Machine-learning estimates, not calculations

| formula | method | remark | work of separation W_sep [J/m2] |
|---|---|---|---|
| RuAl(100)/K2Se3(010) | ML-estimated r2SCAN+rVV10 | this method failed a lab check: work of separation | 3.26 |